Estimates for ideal, clean interfaces

crystal & functional & remark & result \\
\hline
CsCl-type TiRe (110) deposited on tetragonal Ti$_5$Te$_4$ (110) & ML-r2SCAN+rVV10 & - & work per unit area to separate the interface into two free surfaces 2.49 J m⁻² \\
cubic MgPd (110) deposited on tetragonal Ni$_3$P (100) & ML-r2SCAN+rVV10 & - & work per unit area to separate the interface into two free surfaces 2.76 J m⁻² \\
rhombohedral CaCN$_2$ (01$\bar{1}$2) deposited on cubic LiBr (100) & ML-r2SCAN+rVV10 & - & work per unit area to separate the interface into two free surfaces 0.41 J m⁻² \\
La (111) on FeB-structured TiSi (210) & ML-r2SCAN+rVV10 & this method has passed no lab check, and failed one on pairs that react & reversible work per unit area to separate the interface into two free surfaces 2.33 J m⁻² \\
body-centered cubic W (110) deposited on monoclinic Ni$_5$Ge$_3$ (100) & ML-r2SCAN+rVV10 & - & work per unit area to separate the interface into two free surfaces 4.56 J m⁻² \\
cubic LaNi$_2$ (100) deposited on L12 TmIn$_3$ (100) & ML-r2SCAN+rVV10 & - & work per unit area to separate the interface into two free surfaces 2.54 J m⁻² \\
P4/nmm BaHCl(001) on F-43m CuI(100) & ML-r2SCAN+rVV10 & - & work per unit area to separate the interface into two free surfaces 0.35 J m⁻² \\
stannite-type Ag$_2$ZnSnS$_4$ (103) deposited on rhombohedral Sr$_3$P$_2$O$_8$ (01$\bar{1}$5) & ML-r2SCAN+rVV10 & - & work per unit area to separate the interface into two free surfaces 0.91 J m⁻² \\